These calculated values have been blurred a little, so none is exact

| crystal | system | theory | ε(+3/+1) referenced to the valence band edge [eV] |
|---|---|---|---|
| monoclinic HfO2 | carbon substituting for oxygen | approximate HSE06 | 2.76 |